These notes report only estimates from a machine-learned model of what the named methods would give, not calculations or measurements. Some random noise has been added.

The total association energy (energy released when the vacancy and all dopants come together, all species neutral) obtained with ML-hybrid DFT (HSE06) for a vacancy decorated with two Ge and one Sn on adjacent substitutional sites in diamond cubic silicon (Fd$\bar{3}$m, cubic) is 2.4 eV.
ML-hybrid DFT (HSE06) predicts the binding energy (positive if they attract) (between neutral defects) for Cu on Si's site next to interstitial vanadium in zinc-blende SiGe (F-43m, an ordered alloy) to be 2.0 eV.
Note on the complex formed when interstitial Mo joins the vacancy-centred TeV cluster in α-germanium (remark: all defects neutral): incremental interstitial binding energy with ML-hybrid DFT (HSE06) is about 2.4 eV.
According to ML-hybrid DFT (HSE06), the binding energy (positive if they attract) (between neutral defects) for a complex of nickel incorporated on the germanium sublattice and beryllium incorporated on the silicon sublattice in zincblende Si0.5Ge0.5 (ordered alloy) equals about 0.2 eV.
Based on ML-hybrid DFT (HSE06), the association energy for neutral pair from neutral constituents (positive means attraction) for an oxygen dopant on a silicon site adjacent to a gallium dopant on a germanium site (O_Si–Ga_Ge) in zinc-blende Si0.5Ge0.5 (F-43m, alloy with ordered site occupancy) is estimated at about 1.7 eV.
With exchange and correlation described by ML-hybrid DFT (HSE06), the E_bind (neutral defects, energy cost of separating the pair) for As on Ge's site next to interstitial Pd in diamond-cubic Ge (Fd-3m) is about 0.7 eV.
